Calculated results with some random noise added

{"formula": "Al2O3", "sg": "R-3c", "case": "gallium hopping via vacancies, corundum, on Al's site, paired with a vacancy of Al, charge -3", "xc": "approximate r2SCAN", "energy barrier for diffusion (excluding formation) (in all three dimensions) [eV]": 1.98}
{"formula": "ZrO2", "case": "Ar atom at an interstitial site [0], monoclinic", "xc": "approximate r2SCAN", "migration barrier (within the (1 0 0) plane) [eV]": 1.94}
{"formula": "cuprite Cu2O", "case": "Fe atom at an interstitial site carrying total charge +1, unpaired electrons: 3", "xc": "approximate r2SCAN", "remark": "The search reached its limit of time before it had tried every likely hop, so a lower path is likelier than usual; The lowest form's or the saddle's largest moves, in the smaller cell and then in HSE06, add up to over 0.8 Å, so HSE06's value is less sure", "kinetic barrier to long-range diffusion (in all three dimensions) [eV]": 0.99}
{"formula": "TiO2", "case": "He(i), q = 0, anatase", "xc": "approximate r2SCAN", "diffusion barrier (in all three dimensions) [eV]": 0.76}
{"formula": "Y2O3", "sg": "Ia-3", "case": "C hopping via vacancies, bixbyite, on O's site, paired with a vacancy of O, charge -2", "xc": "approximate r2SCAN", "remark": "At the highest saddle the closed shell isn't the lowest electronic state", "activation energy for migration (in all three dimensions) [eV]": 2.05}
{"formula": "Si2N2O", "case": "interstitially diffusing B in charge state +3, orthorhombic", "xc": "approximate r2SCAN", "migration barrier (along [0 0 1]) [eV]": 1.83}
{"formula": "GaN", "case": "Sn_int in the +4 charge state, wurtzite", "xc": "approximate HSE06", "remark": "In r2SCAN a form with the displaced host atom further from the guest, or the host further rearranged, lies up to 0.5 eV below the lowest compact form", "migration barrier (within the (0 0 1) plane) [eV]": 1.99}
{"formula": "BN", "sg": "F-43m", "case": "S_N with a neighbouring V_N carrying total charge +2, zinc-blende", "xc": "approximate r2SCAN", "migration barrier (in all three dimensions) [eV]": 7.36}
{"formula": "Si3N4", "sg": "P63/m", "case": "calcium migration by the interstitial mechanism, β-phase, charge +2", "xc": "approximate r2SCAN", "migration barrier (along [0 0 1]) [eV]": 0.17}
{"formula": "Ga2O3", "case": "interstitially diffusing Al in charge state +3, β-phase", "xc": "approximate r2SCAN", "hopping barrier for long-range diffusion (along [0 0 1]) [eV]": 1.03}
{"formula": "zinc-blende CdTe", "case": "Ni on Cd moving with a neighbouring V_Cd in charge state -2, unpaired electrons: 2", "xc": "approximate r2SCAN", "energy barrier for diffusion (excluding formation) (in all three dimensions) [eV]": 1.11}
{"formula": "4H-SiC", "case": "mobile interstitial Pd with charge 0", "xc": "approximate HSE06", "migration barrier (within the (0 0 1) plane) [eV]": 0.73}